{"compound": "LaO6Y3", "space_group": "R-3", "system": "N(O), in the growth environment that most promotes this defect", "method": "ML-r²SCAN with HSE06 band edges", "remark": "further charges may be stable", "defect formation energy E^f for a mid-gap Fermi level [eV]": 1.56}
{"compound": "O7PbTi3", "space_group": "P21/m", "system": "Bi(Pb), in the growth environment that most promotes this defect", "method": "ML-r²SCAN with HSE06 band edges", "remark": "further charges may be stable", "defect formation energy E^f for a mid-gap Fermi level [eV]": -0.50}
{"compound": "PbS", "space_group": "Fm-3m", "system": "As on S's site, in the growth that favours it most", "method": "ML-r²SCAN+rVV10 with HSE06 band edges", "remark": "further charges may be stable", "defect formation energy E^f for a mid-gap Fermi level [eV]": 0.23}
{"compound": "BeMgSe2", "space_group": "Pmn21", "system": "Be(Mg), in the growth environment that most promotes this defect", "method": "ML-r²SCAN+rVV10 with HSE06 band edges", "remark": "further charges may be stable", "defect formation energy E^f for a mid-gap Fermi level [eV]": 0.02}
{"compound": "Al3N4Sc", "space_group": "Cm", "system": "Sr(Sc), in the growth environment that most promotes this defect", "method": "ML-r²SCAN with HSE06 band edges", "remark": "further charges may be stable", "defect formation energy E^f for a mid-gap Fermi level [eV]": 3.14}
{"compound": "Bi4Mg14Nb6O39", "space_group": "P-1", "system": "Ti(Nb), in the growth environment that most promotes this defect", "method": "ML-r²SCAN with HSE06 band edges", "remark": "further charges may be stable", "defect formation energy E^f for a mid-gap Fermi level [eV]": 0.43}
{"compound": "MoO4Pb", "space_group": "C2/c", "system": "Co(Mo)", "method": "an ML model of the study of a defect (r²SCAN+rVV10, against HSE06's band edges, with one trapped carrier's self-interaction removed)", "remark": "further charges may be stable", "defect formation energy E_f (E_F at midgap, most favorable chemical potentials) [eV]": 2.26}
{"compound": "O11Sn4Sr4", "space_group": "P1", "system": "S(i)", "method": "an ML model of the study of a defect (r²SCAN, against HSE06's band edges)", "remark": "further charges may be stable", "defect formation energy E_f (E_F at midgap, most favorable chemical potentials) [eV]": 3.82}
{"compound": "PtS", "space_group": "P42/m", "system": "interstitial H", "method": "an ML model of the study of a defect (r²SCAN, against HSE06's band edges)", "remark": "further charges may be stable", "defect formation energy E_f (E_F at midgap, most favorable chemical potentials) [eV]": 0.67}
{"compound": "Ag2AlF6K", "space_group": "R-3", "system": "Cd(Ag), in the growth environment that most promotes this defect", "method": "ML-r²SCAN with HSE06 band edges", "remark": "further charges may be stable", "defect formation energy E^f for a mid-gap Fermi level [eV]": 0.87}
{"compound": "AlSb", "space_group": "F-43m", "system": "Co on Al's site", "method": "an ML model of the study of a defect (r²SCAN, against HSE06's band edges, with one trapped carrier's self-interaction removed)", "remark": "further charges may be stable", "defect formation energy E_f (E_F at midgap, most favorable chemical potentials) [eV]": 1.51}
{"compound": "CeErS3", "space_group": "P21/m", "system": "Ce(Er), in the growth environment that most promotes this defect", "method": "ML-r²SCAN+rVV10 with HSE06 band edges", "remark": "further charges may be stable", "defect formation energy E^f for a mid-gap Fermi level [eV]": 0.09}
{"compound": "GeO4Ti", "space_group": "Cmmm", "system": "Al(Ti)", "method": "an ML model of the study of a defect (r²SCAN, against HSE06's band edges)", "remark": "further charges may be stable", "defect formation energy E_f (E_F at midgap, most favorable chemical potentials) [eV]": 0.43}
{"compound": "CaIn2P2", "space_group": "R-3m", "system": "H(i)", "method": "an ML model of the study of a defect (r²SCAN, against HSE06's band edges)", "remark": "further charges may be stable", "defect formation energy E_f (E_F at midgap, most favorable chemical potentials) [eV]": 1.66}
{"compound": "O5V2", "space_group": "Pmmn", "system": "Si(V), in the growth environment that most promotes this defect", "method": "ML-r²SCAN+rVV10 with HSE06 band edges", "remark": "further charges may be stable", "defect formation energy E^f for a mid-gap Fermi level [eV]": 2.43}
{"compound": "CdZn4Te5", "space_group": "I-4m2", "system": "F on Te's site, in the growth that favours it most", "method": "ML-r²SCAN+rVV10 with HSE06 band edges", "remark": "further charges may be stable", "defect formation energy E^f for a mid-gap Fermi level [eV]": 1.67}
{"compound": "Cl2TeBr2O2", "space_group": "C2/c", "system": "As on Br's site", "method": "an ML model of the study of a defect (r²SCAN+rVV10, against HSE06's band edges)", "remark": "further charges may be stable", "defect formation energy E_f (E_F at midgap, most favorable chemical potentials) [eV]": 2.47}
{"compound": "HfO4Zn2", "space_group": "Imma", "system": "Ga(Hf), in the growth environment that most promotes this defect", "method": "ML-r²SCAN with HSE06 band edges", "remark": "further charges may be stable", "defect formation energy E^f for a mid-gap Fermi level [eV]": 0.58}
{"compound": "MoS4W", "space_group": "Amm2", "system": "vanadium substitutional on W, in the growth environment that most promotes this defect", "method": "ML-r²SCAN+rVV10 with HSE06 band edges", "remark": "further charges may be stable", "defect formation energy E^f for a mid-gap Fermi level [eV]": -0.34}
{"compound": "Ba3La2Si11Sb4As4", "space_group": "P21/c", "system": "Ba vacancy, in the growth that favours it most", "method": "ML-r²SCAN+rVV10 with HSE06 band edges", "remark": "further charges may be stable", "defect formation energy E^f for a mid-gap Fermi level [eV]": 1.25}
{"compound": "AlF5K2", "space_group": "Cmcm", "system": "Ba(K)", "method": "an ML model of the study of a defect (r²SCAN, against HSE06's band edges, with one trapped carrier's self-interaction removed)", "remark": "further charges may be stable", "defect formation energy E_f (E_F at midgap, most favorable chemical potentials) [eV]": -1.49}
{"compound": "Be12Ca3Mg4P14Si", "space_group": "P-1", "system": "P(i), in the growth environment that most promotes this defect", "method": "ML-r²SCAN with HSE06 band edges", "remark": "further charges may be stable", "defect formation energy E^f for a mid-gap Fermi level [eV]": 2.32}
{"compound": "AgGa5S8", "space_group": "P-42m", "system": "V(S), in the growth environment that most promotes this defect", "method": "ML-r²SCAN+rVV10 with HSE06 band edges", "remark": "further charges may be stable", "defect formation energy E^f for a mid-gap Fermi level [eV]": 1.21}
{"compound": "Sb2O3", "space_group": "Pccn", "system": "N on O's site, in the growth that favours it most", "method": "ML-r²SCAN with HSE06 band edges", "remark": "further charges may be stable", "defect formation energy E^f for a mid-gap Fermi level [eV]": 1.84}
{"compound": "AlCd2LiP4Si", "space_group": "C2", "system": "V(P), in the growth environment that most promotes this defect", "method": "ML-r²SCAN with HSE06 band edges", "remark": "further charges may be stable", "defect formation energy E^f for a mid-gap Fermi level [eV]": 2.24}
{"compound": "Cr2CsO8Sb", "space_group": "P-3", "system": "N(O), in the growth environment that most promotes this defect", "method": "ML-r²SCAN with HSE06 band edges", "remark": "further charges may be stable", "defect formation energy E^f for a mid-gap Fermi level [eV]": 3.49}
{"compound": "CdCu2GeTe4", "space_group": "I-42m", "system": "vanadium substitutional on Cd, in the growth environment that most promotes this defect", "method": "ML-r²SCAN+rVV10 with HSE06 band edges", "remark": "further charges may be stable", "defect formation energy E^f for a mid-gap Fermi level [eV]": 1.16}
{"compound": "BiCa2O6Sc", "space_group": "P21/c", "system": "Ca(Sc), in the growth environment that most promotes this defect", "method": "ML-r²SCAN with HSE06 band edges", "remark": "further charges may be stable", "defect formation energy E^f for a mid-gap Fermi level [eV]": 0.85}
{"compound": "BBa3O3P", "space_group": "P63/mmc", "system": "K(Ba), in the growth environment that most promotes this defect", "method": "ML-r²SCAN with HSE06 band edges", "remark": "further charges may be stable", "defect formation energy E^f for a mid-gap Fermi level [eV]": -0.17}
{"compound": "CO2", "space_group": "Pa-3", "system": "B on C's site", "method": "an ML model of the study of a defect (r²SCAN+rVV10, against HSE06's band edges)", "remark": "further charges may be stable", "defect formation energy E_f (E_F at midgap, most favorable chemical potentials) [eV]": 3.38}
{"compound": "AsBGe2", "space_group": "I-42d", "system": "Si(As)", "method": "an ML model of the study of a defect (r²SCAN, against HSE06's band edges)", "remark": "further charges may be stable", "defect formation energy E_f (E_F at midgap, most favorable chemical potentials) [eV]": 0.23}
{"compound": "NiO4Y2", "space_group": "Cmcm", "system": "V(Ni), in the growth environment that most promotes this defect", "method": "ML-r²SCAN with HSE06 band edges", "remark": "further charges may be stable", "defect formation energy E^f for a mid-gap Fermi level [eV]": 0.70}